Learned estimates of DFT results for real and hypothetical materials (not calculations).

We ran ML-HSE06+D3 on Zn4Sc7O4N7HF (#6) and found that its predicted energy band gap is 2.9 eV.
When Sc2Au3 (#43) is calculated with ML-DFT-r2SCAN, the plasma energy is 3.1 eV.
When the (11-23) surface of GaAl(BO3)2 (R-3) is calculated with ML-DFT-r2SCAN, the surface energy is 1.3 J/m^2.
We ran ML-DFT-r2SCAN on EuY2F8 (Cm) (remark: without LO-TO splitting) and found that its highest phonon wavenumber at q = 0 (without LO–TO splitting) is 465 cm-1.
When a Mg-on-Ga substitution in AuGaS2 (#9) is calculated with ML-DFT-HSE06 (remark: further charges may be stable), the charge-state transition level (0/-) referenced to the VBM is 0.1 eV.
When the Sr2TiO4(001)–Tl(0001) interface is calculated with ML-r2SCAN+rVV10 with HSE06 band edges, the n-type Schottky barrier is 0.9 eV.
We ran ML-r2SCAN+rVV10 on the ML MoSe2/Cu(111) interface and found that its work per unit area to rigidly separate the interface is 0.9 J/m^2.
When a neutral Sr vacancy in SrZn2Sb2 (Pnma) (Sr-rich) is calculated with ML-r2SCAN+rVV10, the formation energy E_f is 2.9 eV.
When GaHSe (#146) is calculated with ML-DFT-HSE06, the predicted energy band gap is 3.2 eV.
We ran ML-r2SCAN+rVV10 on C16H12N2O5Pb (C2/c) and found that its elastic shear modulus is 7 GPa.
When Rh3GaTe (#26) is calculated with ML-DFT-HSE06, the predicted energy band gap is 0.0 eV.
When a-As5Sb15Te80 (at.%) is calculated with ML-DFT-HSE06 (remark: a learned potential made the glass), the predicted E_g (without band tails) is 1.1 eV.
We ran ML-DD-RSH-CAM on a Te vacancy in In2TeSe4 (#87) (remark: further charges may be stable) and found that its charge-state transition level (+/0) referenced to the VBM is 0.5 eV.
When a-SiO2–MgO–TiO2 (63 mol% SiO2, 23 mol% MgO, 14 mol% TiO2) is calculated with ML-DFT-HSE06 (remark: a learned potential made the glass), the predicted bandgap with tail states is 4.5 eV.
When Zn4B6O12Te (#217) is calculated with ML-DFT-r2SCAN, the effective mass of electrons is 0.5 m0.
When KYMg2S4 (#164) is calculated with ML-DFT-r2SCAN, the static k value is 9.